A fitted model's guesses for possibly hypothetical materials (not simulated directly)

We ran ML-r²SCAN on ordered ZnSe<sub>0.75</sub>S<sub>0.25</sub> [P-43m] and found that its bulk modulus B is 68 GPa.